# Machine-learning estimates for materials that may not exist

When the SrF2 (110)/Li3TaO4 (001) interface is calculated with ML-r2SCAN+rVV10 with HSE06 band edges, the valence-band edge of the film above that of the substrate is -2.39 eV. We ran ML-r2SCAN+rVV10 with HSE06 band edges on the AgBr (111)/Ag2ZnSiS4 (010) interface and found that its valence-band edge of the film above that of the substrate is 0.32 eV.